Estimates for ideal, clean interfaces

cubic CaS(100) with an orthorhombic K₂PtS₂(001) overlayer / ML-predicted r2SCAN+rVV10 / work of separation (WoS): 0.3 J/m^2
tetragonal InPS₄(100) with a tetragonal Ta₂B(001) overlayer / ML-predicted r2SCAN+rVV10 (remark: this method failed a lab check: work of separation) / work of separation (WoS): 2.6 J/m^2
I4/mmm In(101) on Fm-3m Li2S(111) / ML-predicted r2SCAN+rVV10 (remark: this method failed a lab check: work of separation) / work of separation (WoS): 0.4 J/m^2
tetragonal Sr₄P₂O(001) with a tetragonal Zr₂Ni(101) overlayer / ML-predicted r2SCAN+rVV10 (remark: this method failed a lab check: work of separation) / work of separation (WoS): 1.4 J/m^2
orthorhombic Ag₂SO₄(011) with a hexagonal HfB₂(0001) overlayer / ML-predicted r2SCAN+rVV10 (remark: this method failed a lab check: work of separation) / work of separation (WoS): 2.8 J/m^2
P6/mmm MgB2(10-11) on P63/mcm Ti5Si3(10-11) / ML-predicted r2SCAN+rVV10 / work of separation (WoS): 3.1 J/m^2
bcc V(100) with a cubic YB₁₂(100) overlayer / ML-predicted r2SCAN+rVV10 / work of separation (WoS): 5.8 J/m^2
cubic Li₃Sb(111) with an orthorhombic InSbS₃(001) overlayer / ML-predicted r2SCAN+rVV10 / work of separation (WoS): 0.8 J/m^2
Pm-3m TmTl(110) on Pnma Ni2Ge(001) / ML-predicted r2SCAN+rVV10 / work of separation (WoS): 3.5 J/m^2
La(001)/HfGeO₄(112) stack / ML-predicted r2SCAN+rVV10 (remark: this method failed a lab check: a work of adhesion's change between two substrates) / interfacial cleavage energy: 2.8 J/m^2
trigonal CaZn₂P₂(0001) with a hexagonal Ti₂GaC(0001) overlayer / ML-predicted r2SCAN+rVV10 (remark: this method failed a lab check: work of separation) / work of separation (WoS): 2.9 J/m^2
Cc Cu2GeSe3(010) on Cmc21 BaMgF4(010) / ML-predicted r2SCAN+rVV10 / work of separation (WoS): 0.5 J/m^2
rhombohedral Bi₂Te₂S(0001) with a trigonal Li₂CeP₂(0001) overlayer / ML-predicted r2SCAN+rVV10 / work of separation (WoS): 0.4 J/m^2
cubic LaS(100) with a WC-type MoP(10-11) overlayer / ML-predicted r2SCAN+rVV10 / work of separation (WoS): 2.4 J/m^2
orthorhombic VB(010) with a tetragonal Mo₅Si₃(100) overlayer / ML-predicted r2SCAN+rVV10 / work of separation (WoS): 4.8 J/m^2
SiC(110) [F-43m] with a cubic SrPd₂(110) overlayer / ML-predicted r2SCAN+rVV10 (remark: this method failed a lab check: work of separation) / work of separation (WoS): 2.9 J/m^2
Pnma Bi2S3(100) on Aem2 Bi2TeO5(100) / ML-predicted r2SCAN+rVV10 / work of separation (WoS): 0.3 J/m^2
orthorhombic GeSe(100) with a rhombohedral RbTmS₂(10-14) overlayer / ML-predicted r2SCAN+rVV10 / work of separation (WoS): 0.6 J/m^2
CsCl-type TbZn(100) with a bcc Li(100) overlayer / ML-predicted r2SCAN+rVV10 / work of separation (WoS): 1.8 J/m^2
rock-salt CdO(100) with a monoclinic Ni₃Sn₄(001) overlayer / ML-predicted r2SCAN+rVV10 (remark: this method failed a lab check: work of separation) / work of separation (WoS): 1.1 J/m^2
sillenite Bi₁₂GeO₂₀(110) with a fcc Pt(110) overlayer / ML-predicted r2SCAN+rVV10 (remark: this method failed a lab check: work of separation) / work of separation (WoS): 1.5 J/m^2
olivine-type BeAl₂O₄(101) with a hexagonal ZnO(11-20) overlayer / ML-predicted r2SCAN+rVV10 / work of separation (WoS): 1.7 J/m^2
Fm-3m Ni(100) on P4/mmm MnPt(101) / ML-predicted r2SCAN+rVV10 / work of separation (WoS): 4.1 J/m^2
orthorhombic InS(010) with a hexagonal GaS(0001) overlayer / ML-predicted r2SCAN+rVV10 / work of separation (WoS): 0.2 J/m^2